Estimates for ideal, clean interfaces

Crystal  Method  W_sep [J m-2]
OsSb2(101) (Pnnm) grown on MnF2(110) (P42/mnm)  ML-r2SCAN+rVV10  0.73